Surrogate-model predictions

Task: estimate the ML-estimated r²SCAN+rVV10 result for R-3m NaYS2(0001) on Cmcm BaCu4S3(010).
Answer: work of separation 1.1 J/m²

Q: What does ML-estimated r²SCAN+rVV10 give for the RbAgO(110)/NbO2(100) interface?
A: The work of separation is 0.5 J/m².

Q: What does ML-estimated r²SCAN+rVV10 give for the Mo2N(001)/AgCl(100) interface (remark: this method failed a lab check: work of separation)?
A: The work of separation is 1.6 J/m².

Task: estimate the ML-estimated r²SCAN+rVV10 result for the ZrIr3(100)/Cd(10-11) interface.
Answer: work of separation 3.7 J/m²

Task: estimate the ML-estimated r²SCAN+rVV10 result for the V2C(110)/Ni2Si(001) interface.
Answer: work of separation 5.4 J/m²

Q: What does ML-estimated r²SCAN+rVV10 give for the BaSnF6(11-20)/Cs2SnCl6(111) interface?
A: The work of separation is 0.3 J/m².

Task: estimate the ML-estimated r²SCAN+rVV10 result for the LaMg2(110)/cubic GaN(110) interface (remark: this method failed a lab check: work of separation).
Answer: work of separation 2.4 J/m²

Task: estimate the ML-estimated r²SCAN+rVV10 result for the RhSi(110)/CuS2(110) interface.
Answer: work of separation 1.6 J/m²

Task: estimate the ML-estimated r²SCAN+rVV10 result for P63/m Nb3S4(11-20) on P-6m2 MoP(10-11).
Answer: work of separation 2.1 J/m²

Q: What does ML-estimated r²SCAN+rVV10 give for the YRh2(100)/YGe(001) interface?
A: The work of separation is 2.9 J/m².

Task: estimate the ML-estimated r²SCAN+rVV10 result for the LiF(100)/Cs2PtC2(11-20) interface.
Answer: work of separation 0.4 J/m²

Q: What does ML-estimated r²SCAN+rVV10 give for the ScSb(100)/KLaTe2(10-14) interface (remark: this method failed a lab check: work of separation)?
A: The work of separation is 0.5 J/m².

Task: estimate the ML-estimated r²SCAN+rVV10 result for Fm-3m ZrB12(111) on P63/mmc Tc(10-11).
Answer: work of separation 6.1 J/m²

Task: estimate the ML-estimated r²SCAN+rVV10 result for Pm-3m LiTl(110) on Pm-3n Mo3Si(110).
Answer: work of separation 2.6 J/m²

Q: What does ML-estimated r²SCAN+rVV10 give for the ε-GaSe(0001)/Ba5Ta4O15(0001) interface?
A: The work of separation is 0.3 J/m².

Task: estimate the ML-estimated r²SCAN+rVV10 result for P63/mcm Sc5Si3(0001) on P63/mmc CuS(0001).
Answer: work of separation 3.9 J/m²

Task: estimate the ML-estimated r²SCAN+rVV10 result for the TaN(11-20) [P-6m2]/Ba3As2O8(0001) interface (remark: this method failed a lab check: work of separation).
Answer: work of separation 1.6 J/m²

Task: estimate the ML-estimated r²SCAN+rVV10 result for the Sr2PdO3(001)/KYS2(10-14) interface.
Answer: work of separation 1 J/m²

Task: estimate the ML-estimated r²SCAN+rVV10 result for the CaHBr(001)/ZnO(10-10) interface.
Answer: work of separation 0.3 J/m²

Task: estimate the ML-estimated r²SCAN+rVV10 result for the MgSe(100)/BiOF(001) interface.
Answer: work of separation 1.1 J/m²

Q: What does ML-estimated r²SCAN+rVV10 give for tungsten carbide-type MoC(10−11) covered by NiAl(110) (remark: this method has passed no lab check, and failed one on pairs that react)?
A: The work of separation is 3.2 J/m².

Q: What does ML-estimated r²SCAN+rVV10 give for P63/mmc Ti(0001) on Pm-3m BaSnO3(110) (remark: this method failed a lab check: work of separation)?
A: The work of separation is 4.1 J/m².

Q: What does ML-estimated r²SCAN+rVV10 give for the W5Si3(100)/Ta2C(10-10) interface?
A: The work of separation is 4 J/m².

Q: What does ML-estimated r²SCAN+rVV10 give for Si-terminated W5Si3-type Mo5Si3(110) covered by Cu3Au(111) (remark: this method has passed no lab check, and failed one on pairs that react)?
A: The work of separation is 2.7 J/m².